Formula  Theory  Specific interfacial energy [J/m²]
aluminum nitride (000-1) with an IrGe overlayer  ML-r2SCAN  2.0
Ti2Ga3 on AlN(0001)  ML-r2SCAN  2.1
gallium phosphide (110) with a dinickel germanide overlayer  ML-r2SCAN  1.0
silicon(100) with a PtTe overlayer, with segregated Se  ML-r2SCAN  0.2
β-Ga2O3(001) with a TiRu overlayer  ML-r2SCAN  -0.6
NbRh on AlGaSb2(001)  ML-r2SCAN  0.3
gallium nitride (000-1) with a niobium-tin overlayer  ML-r2SCAN  0.5
YGa2 on GaSb(001)  ML-r2SCAN  0.4
silicon(111) with a PdSn4 overlayer  ML-r2SCAN  0.6
O-terminated diamond(111) with a Pd5B2 overlayer  ML-r2SCAN  -2.7
4H-SiC(0001) with a platinum digermanide overlayer  ML-r2SCAN  1.3
aluminum arsenide (110) with a CuZn overlayer  ML-r2SCAN  1.1
zinc sulfide (110) with a ZrRh3 overlayer  ML-r2SCAN  0.4
cadmium selenide (0001) with a HfGe overlayer  ML-r2SCAN  -0.2
Y2Au on ZnO(10-10)  ML-r2SCAN  -5.3
Ga2AsSb(110) with a Rh2Si overlayer  ML-r2SCAN  0.7
germanium(111) with a CaGe overlayer  ML-r2SCAN  0.5
InGaP2(001) with a TaRu overlayer  ML-r2SCAN  0.3
ZrGa2 on GaAs(110)  ML-r2SCAN  0.9
aluminum phosphide (001) with a thulium overlayer  ML-r2SCAN  -1.8
H-terminated diamond(111) with a palladium overlayer  ML-r2SCAN  0.5
zinc sulfide (001) with a dimolybdenum nitride overlayer  ML-r2SCAN  1.1
Ba on GaN(0001)  ML-r2SCAN  0.9
YSb on Si(001), with segregated B  ML-r2SCAN  1.1